According to ML-HSE06 hybrid DFT, monoclinic Li$_{2}$Ti$_{4}$O$_{9}$ (C2/m, monoclinic) has a birefringence δ of 0.19.
According to ML-r2SCAN meta-GGA, Mg30Ag4Au6S5 (P-1) has a ρ of 4.6 g/cm³.
At the ML-r2SCAN meta-GGA level, orthorhombic RhCuGa$_{4}$ (Cmcm, orthorhombic) shows an absorption cross section per particle volume (C$_{abs}$/V) for a small sphere immersed in water, 700 to 1350 nm of 3.7 μm²/μm³.
According to ML-r2SCAN+U and HSE06, tetragonal InCuO$_{4}$ (I4$_{1}$22, tetragonal) has a largest longitudinal piezoelectric stress constant of 0.0 C m⁻².
According to ML-r2SCAN meta-GGA, monoclinic Sr$_{2}$Zn$_{2}$GaSn$_{3}$Pd$_{2}$ (Cm, monoclinic) has an unscreened Drude plasma frequency ħω_p of 4.6 eV.
According to ML-r2SCAN meta-GGA, YMg14Nb (Amm2) has a R at λ = 450 nm of 74 %.
According to ML-r2SCAN meta-GGA, orthorhombic ZnMg (Pbcm, orthorhombic) has an elastic stiffness C33 of 105 GPa.
According to ML-r2SCAN meta-GGA, triclinic V$_{2}$Ir$_{13}$ (P$\bar{1}$, triclinic) has a spin polarisation at the Fermi level of 2 %.